Estimated by a model fitted to DFT

{"formula": "AlN", "case": "P–Zr complex (P_Al–Zr_Al)", "xc": "ML-estimated DFT-HSE06", "complex binding energy (energy cost of separating the pair) for (P_Al–Zr_Al)^••• from P_Al^•• + Zr_Al^• [eV]": -0.9}
{"formula": "GaN", "case": "Ba–H complex (Ba_Ga–H_i)", "xc": "ML-DFT-HSE06", "complex binding energy (energy cost of separating the pair) for (Ba_Ga–H_i)^• from Ba_Ga^× + H_i^• [eV]": 1.07}
{"formula": "HfO2", "sg": "Pca21", "case": "Sc–Si complex (Sc_Hf–Si_Hf)", "xc": "estimated DFT-HSE06", "complex binding energy (energy cost of separating the pair) for (Sc_Hf–Si_Hf)^× from Sc_Hf′ + Si_Hf^• [eV]": 0.35}
{"formula": "α-Al2O3", "sg": "R-3c", "case": "Zr on Al's site next to interstitial Cu", "xc": "estimated DFT-HSE06", "complex binding energy (energy cost of separating the pair) for (Zr_Al–Cu_i)^× from Zr_Al′ + Cu_i^• [eV]": 1.8}
{"formula": "4H-SiC", "case": "Cu–Cu complex (Cu_i–Cu_i)", "xc": "estimated DFT-HSE06", "complex binding energy (energy cost of separating the pair) for neutral pair from neutral constituents [eV]": 1.36}
{"formula": "ZnSe", "case": "La–F complex (La_Zn–F_i)", "xc": "surrogate DFT-HSE06", "complex binding energy (energy cost of separating the pair) for Fermi level at the valence band maximum [eV]": 0.33}
{"formula": "α-SnO", "case": "Fe–Y complex (Fe_Sn–Y_Sn)", "xc": "ML-estimated DFT-HSE06", "complex binding energy (energy cost of separating the pair) for neutral pair from neutral constituents [eV]": 0.2}
{"formula": "CuAu-type In0.5Ga0.5As", "case": "C–N complex (C_i–N_i), ordered arrangement of the alloy atoms", "xc": "ML-predicted DFT-HSE06", "complex binding energy (energy cost of separating the pair) for (C_i–N_i)^• from C_i^• + N_i^× [eV]": 2.15}
{"formula": "α-quartz GeO2", "sg": "P3121", "case": "I on O's site next to S on O's site", "xc": "surrogate DFT-HSE06", "complex binding energy (energy cost of separating the pair) for (I_O–S_O)^• from I_O^• + S_O^× [eV]": 0.39}
{"formula": "h-BN", "sg": "P63/mmc", "case": "B on N's site next to Ca on B's site", "xc": "ML-estimated DFT-HSE06", "complex binding energy (energy cost of separating the pair) for Fermi level at the conduction band minimum [eV]": -1.01}
{"formula": "ordered Hf0.5Zr0.5O2", "sg": "Pc", "case": "Sc–Ti complex (Sc_Zr–Ti_Zr), ordered arrangement of the alloy atoms", "xc": "surrogate DFT-HSE06", "complex binding energy (energy cost of separating the pair) for (Sc_Zr–Ti_Zr)′ from Sc_Zr′ + Ti_Zr^× [eV]": 0.08}
{"formula": "bixbyite In2O3", "sg": "Ia-3", "case": "S–Si complex (S_O–Si_O)", "xc": "ML-predicted DFT-HSE06", "complex binding energy (energy cost of separating the pair) for (S_O–Si_O)^× from S_O^× + Si_O^× [eV]": 0.97}
{"formula": "wurtzite ZnO", "sg": "P63mc", "case": "C on Zn's site next to Sn on Zn's site", "xc": "estimated DFT-HSE06", "complex binding energy (energy cost of separating the pair) for Fermi level in the middle of the gap [eV]": -1.07}
{"formula": "GaAs", "case": "Hf–vacancy complex (Hf_Ga–V_Ga)", "xc": "surrogate DFT-HSE06", "complex binding energy (energy cost of separating the pair) for (Hf_Ga–V_Ga)′ from Hf_Ga^• + V_Ga′′ [eV]": 0.82}
{"formula": "monoclinic ZrO2", "case": "Si–Ni complex (Si_Zr–Ni_i)", "xc": "ML-estimated DFT-HSE06", "complex binding energy (energy cost of separating the pair) for (Si_Zr–Ni_i)^•• from Si_Zr^× + Ni_i^•• [eV]": 1.13}
{"formula": "wurtzite BeO", "case": "B–Fe complex (B_Be–Fe_i)", "xc": "ML-DFT-HSE06", "complex binding energy (energy cost of separating the pair) for (B_Be–Fe_i)^•• from B_Be^• + Fe_i^• [eV]": -0.38}
{"formula": "diamond (C)", "case": "Al–Cl complex (Al_C–Cl_C)", "xc": "ML-DFT-HSE06", "complex binding energy (energy cost of separating the pair) for (Al_C–Cl_C)′ from Al_C′ + Cl_C^× [eV]": 1.52}
{"formula": "β-Ga2O3", "sg": "C2/m", "case": "Br–Zn complex (Br_O–Zn_Ga)", "xc": "surrogate DFT-HSE06", "complex binding energy (energy cost of separating the pair) for (Br_O–Zn_Ga)^× from Br_O^• + Zn_Ga′ [eV]": 0.89}
{"formula": "beta-Si3N4", "case": "Te–K complex (Te_N–K_i)", "xc": "estimated DFT-HSE06", "complex binding energy (energy cost of separating the pair) for (Te_N–K_i)^× from Te_N′ + K_i^• [eV]": 1.49}
{"formula": "alpha-quartz SiO2", "sg": "P3221", "case": "F on O's site next to interstitial C", "xc": "surrogate DFT-HSE06", "complex binding energy (energy cost of separating the pair) for Fermi level at the valence band maximum [eV]": -1.68}
{"formula": "cubic Y2O3", "sg": "Ia-3", "case": "Lu on Y's site next to interstitial Fe", "xc": "ML-estimated DFT-HSE06", "complex binding energy (energy cost of separating the pair) for (Lu_Y–Fe_i)^× from Lu_Y^× + Fe_i^× [eV]": 0.12}
{"formula": "ZnGaInO4", "sg": "P2/m", "case": "Hf–Mg complex (Hf_In–Mg_Ga), ordered arrangement of the alloy atoms", "xc": "ML-predicted DFT-HSE06", "complex binding energy (energy cost of separating the pair) for Fermi level at the valence band maximum [eV]": 0.09}
{"formula": "Si", "case": "Cu–Na complex (Cu_i–Na_i)", "xc": "surrogate DFT-HSE06", "complex binding energy (energy cost of separating the pair) for (Cu_i–Na_i)^× from Cu_i^× + Na_i^• + e⁻ [eV]": 0.37}
{"formula": "cubic BAs", "case": "Ba–Te complex (Ba_B–Te_As)", "xc": "surrogate DFT-HSE06", "complex binding energy (energy cost of separating the pair) for neutral pair from neutral constituents [eV]": 1.58}